{"compound": "orthorhombic MoThSi₂", "space_group": "C222₁", "method": "ML-DFT-LDA", "estimated E_gap [eV]": 0.0}
{"compound": "Ti₃In/ZrO₂ interface", "method": "ML-r2SCAN meta-GGA", "remark": "a learned potential made the glass; this method failed a lab check", "effective work function [eV]": 3.8}
{"compound": "Nb₀.₇Er₀.₃O₂.₂ gate dielectric on Si", "method": "ML-r2SCAN with hybrid band edges", "remark": "a learned potential made the glass; this method failed a lab check; 4f levels left out", "CBO (barrier for electrons) [eV]": 0.4}
{"compound": "Pd (111)–quartz-structured GeO₂ (0001) interface", "method": "ML-r2SCAN+rVV10 with HSE06 band edges", "Ec − EF at the interface [eV]": 0.7}